Approximate values from a learned model for materials that may not exist (not simulated directly).

Compound & Space group & Functional & Shear modulus [GPa] \\
\hline
HfCoIr & Imma & ML-DFT (r2SCAN) & 97 \\
C$_{16}$H$_{12}$O$_2$ & Pma2, No. 28 & ML-r2SCAN+rVV10 & 5.6 \\
Au$_4$Cd$_2$GeSe$_8$Sn & Pnma, No. 62 & ML-DFT (r2SCAN) & 8.8 \\
LuRu$_2$Zr & Fm-3m, No. 225 & ML-DFT (r2SCAN) & 78 \\
B$_4$GaHf$_3$ & P-6m2, No. 187 & ML-DFT (r2SCAN) & 160 \\
MgS$_6$Y$_5$ & C2/m, No. 12 & ML-DFT (r2SCAN) & 48.5 \\
BiSnSr & C2/m, No. 12 & ML-DFT (r2SCAN) & 15.3 \\
F$_7$K$_2$RbZr & Cm, No. 8 & ML-DFT (r2SCAN) & 13.1 \\
NaW5ReAsTe7 & P1 & ML-DFT (PBEsol) & 22.7 \\
Ag$_3$Bi$_2$Rb$_3$ & R-3m, No. 166 & ML-r2SCAN+rVV10 & 9.0 \\
MgRh$_6$Y$_4$ & P-6m2, No. 187 & ML-DFT (r2SCAN) & 36.1 \\
La8MgAlAg2Pt4 & R-3m & ML-DFT (r2SCAN) & 17.8 \\